crystal & symmetry & method & reflectance (550 nm) [%] \\
\hline
Ca2Y4Al8Ga4Co3Au9 & P-4m2 & ML-DFT-r2SCAN & 51.6 \\